These calculated values have been blurred a little, so none is exact.

The short answer is that the approximate HSE06 pair binding energy for Ge_{Y}⁺ + Zr_{Y}⁺ → (Ge_{Y}-Zr_{Y})²⁺ (positive means attraction) for the (Zr_{Y}–Ge_{Y}) defect complex in cubic yttria (No. 206) is about 0.06 eV.
We report the approximate r²SCAN relative energy of the most stable configuration found at 4.54 Å separation (q = 0, closest pair set to zero) for the (S_{N}–Mg_{Ga}) defect complex in gallium nitride as about 0.14 eV.
For the E_mig for 3D diffusion for migration of the Cl interstitial in cubic carbon (No. 227, diamond-cubic, q = +1), the approximate HSE06 value is 0.67 eV.
System: Sn migration by the vacancy mechanism in Si (Fd-3m, diamond-cubic, on Si's site, paired with a vacancy of Si, charge 0) (remark: In r2SCAN, at the lowest form, the triplet lies only +0.04 eV from the closed shell before it relaxes, and it has a path only in the smaller cell); functional: approximate r²SCAN; E_mig for 3D diffusion: about 1.6 eV.
